1. CoLi4F6 (Cmcm, no. 63): ML-r²SCAN+U 11 component of the elastic stiffness tensor in Voigt notation 119 GPa
2. Mg15SnSe8S8 (Fmm2, no. 42): ML-r²SCANh average volume per atom 24.8 Å3/atom